Surrogate-model predictions

{"formula": "fluorite-type CaF2", "case": "tellurium diffusing interstitially, net charge 0", "xc": "ML-predicted DFT-r2SCAN", "migration barrier [eV]": 0.74}
{"formula": "4H-SiC", "case": "V_{Si}-mediated Ta_{Si} diffusion, singly negative", "xc": "ML-DFT-r2SCAN", "migration barrier [eV]": 4.16}
{"formula": "Al2O3", "sg": "C2/m", "case": "Ru migration by the interstitial mechanism, θ-phase, charge +3", "xc": "surrogate DFT-HSE06", "migration barrier [eV]": 1.51}
{"formula": "rhombohedral LiTaO3", "case": "hydrogen diffusing interstitially, singly negative", "xc": "ML-predicted DFT-r2SCAN", "migration barrier [eV]": 0.76}
{"formula": "zincblende GaAs", "case": "V_{Ga}-mediated Nb_{Ga} diffusion, singly negative", "xc": "ML-DFT-HSE06", "migration barrier [eV]": 2.13}
{"formula": "WS2", "sg": "P63/mmc", "case": "Sn migration by the interstitial mechanism, bulk 2H, charge 0", "xc": "ML-DFT-r2SCAN", "migration barrier [eV]": 1.13}
{"formula": "diamond-cubic Si", "case": "V_{Si}-mediated Sb_{Si} diffusion, doubly negative", "xc": "surrogate DFT-HSE06", "migration barrier [eV]": 1.34}
{"formula": "Y3Al5O12", "sg": "Ia-3d", "case": "Sn migration by the interstitial mechanism, garnet, charge +2", "xc": "ML-DFT-r2SCAN", "migration barrier [eV]": 1.13}
{"formula": "orthorhombic YF3", "case": "tungsten diffusing interstitially, singly positive", "xc": "ML-DFT-r2SCAN", "migration barrier [eV]": 1.58}
{"formula": "WSe2", "sg": "P63/mmc", "case": "H migration by the interstitial mechanism, bulk 2H, charge -1", "xc": "ML-predicted DFT-r2SCAN", "migration barrier [eV]": 0.87}
{"formula": "zincblende GaP", "case": "tungsten diffusing interstitially, singly positive", "xc": "ML-predicted DFT-r2SCAN", "migration barrier [eV]": 1.26}
{"formula": "ZrO2", "sg": "P42/nmc", "case": "Cr migration by the interstitial mechanism, tetragonal, charge +4", "xc": "estimated DFT-HSE06", "migration barrier [eV]": 2.35}
{"formula": "fcc Au", "case": "V_{Au}-mediated Zn_{Au} diffusion", "xc": "ML-DFT-r2SCAN", "migration barrier [eV]": 0.52}
{"formula": "HfO2", "sg": "Pca21", "case": "Si migration by the vacancy mechanism, polar orthorhombic, on O's site, paired with a vacancy of O, charge 0", "xc": "estimated DFT-r2SCAN", "migration barrier [eV]": 2.25}
{"formula": "zincblende ZnS", "case": "V_{Zn}-mediated Re_{Zn} diffusion, doubly negative", "xc": "ML-DFT-r2SCAN", "migration barrier [eV]": 1.7}
{"formula": "bixbyite Sc2O3", "case": "V_{O}-mediated C_{O} diffusion, net charge 0", "xc": "ML-estimated DFT-r2SCAN", "migration barrier [eV]": 1.99}